Surrogate-model predictions

Ti(0001)/TiGe2(001) junction; ML-predicted r²SCAN+rVV10; work of separation: 4.41 J/m²
CaIn2P2(10-10)/RbTbS2(10-14) junction; ML-predicted r²SCAN+rVV10; work of separation: 0.63 J/m²
Cu3Au(100)/Bi4Ge3O12(100) junction; ML-predicted r²SCAN+rVV10 (remark: this method failed a lab check: work of separation); work of separation: 1.36 J/m²
Pnma MoGe2(101) on I41md NbP(001); ML-predicted r²SCAN+rVV10; work of separation: 3.85 J/m²
P3121 IrGe4(0001) on I4/mcm Hf2Ge(112); ML-predicted r²SCAN+rVV10; work of separation: 3.85 J/m²
Ni2Si(100)/Ar(110) junction; ML-predicted r²SCAN+rVV10 (remark: this method failed a lab check: work of separation); work of separation: 0.22 J/m²
P31c Ge3N4(10-10) on Pmc21 ScAlN2(010) [wurtzite (10-10)]; ML-predicted r²SCAN+rVV10; work of separation: 2.92 J/m²
Fe4N(110)/Sr(0001) junction; ML-predicted r²SCAN+rVV10; work of separation: 1.78 J/m²
Os(10-11)/AlF3(0001) junction; ML-predicted r²SCAN+rVV10 (remark: this method failed a lab check: work of separation); work of separation: 0.54 J/m²
Pm-3m YZn(111) on Pnma Co2Si(101); ML-predicted r²SCAN+rVV10; work of separation: 3.58 J/m²
zinc blende-structured BN(110)/Sb(0001) interface; ML-predicted r²SCAN+rVV10 (remark: this method failed its lab check); work of separation: 0.46 J/m²
Cd(0001)/MoO3(100) junction; ML-predicted r²SCAN+rVV10 (remark: this method failed a lab check: work of separation); work of separation: 0.54 J/m²
I4/mmm TiGa3(101) on C2/m HgCdO2(100); ML-predicted r²SCAN+rVV10 (remark: this method failed a lab check: work of separation); work of separation: 2.47 J/m²
Ba4As2O(001)/RbAu(100) junction; ML-predicted r²SCAN+rVV10; work of separation: 0.56 J/m²
ZnGa2O4(001)/CuZn(110) interface; ML-predicted r²SCAN+rVV10 (remark: this method failed a lab check: a work of adhesion's change between two substrates); work of separation: 1.06 J/m²
CsAu(110)/cubic ZnS(110) junction; ML-predicted r²SCAN+rVV10; work of separation: 0.46 J/m²